Estimates, from a fitted model

Columns: ML-estimated energy gap [electron volts]; ML-estimated heat of formation [eV/atom]
Bi2W0.5Mo0.5O6: 2.69, -1.71
Lu2FeS3.09Se0.91: 1.60, -1.71
Zr0.91Ti0.09S3 (P21/m): 1.83, -1.56
N2H8ZrCl6: 4.61, -1.02
PtF2S1.7Se0.3N2: 1.91, -0.39
CsHf0.97W1.03O6: 3.61, -2.80
LaRbGeS4: 3.44, -1.53
ZnNa2Ge2O6: 4.35, -1.99
Al0.75In0.25P: 2.40, -0.65
B0.42Rh0.58VO4: 1.73, -2.04
Cd2Ag2Se3: 0.97, -0.41
K5V5FeCl6O13 (P4/nmm): 1.75, -2.19
SrRbI3: 4.91, -1.87
Mn0.57Zn0.43GeN2: 2.60, -0.40
Ca0.96Ba0.04YSi4N7: 4.83, -1.49
Fe6.3Ba0.7Se8: 0.53, -0.56
FeMnSeF: 2.31, -1.35
HoH6C4O6F: 5.46, -1.32
AgBiSrSe3: 0.90, -0.91
RbEr2AgSe4: 1.85, -1.65
SbSnTe3: 0.40, -0.19
cubic YSb0.8P0.2Pt (No. 216): 0.24, -1.29
Yb0.01Eu0.99O: 1.03, -3.17
BaY0.4Sc1.6NiO5: 2.52, -3.10
MgW0.5Mo0.5O4: 3.99, -2.49
SrRu4P11.8Sb0.2: 0.37, -0.63
CsPbBr1.21Cl1.79: 2.69, -1.57
Ho2Hf0.9Zr0.1S5: 1.46, -2.13
Li0.85Cs0.15CdCO3F: 5.35, -1.96
CuAlLa3Se7: 2.05, -1.74
Li0.41Na0.59AsSe2: 1.62, -0.61
La3TiGaS7: 1.31, -2.01